Estimated by a model fitted to DFT

crystal & theory & work of separation [J/m²] \\
\hline
Cu(100)/Zr3O(0001) & ML-estimated r2SCAN+rVV10 & 3.8 \\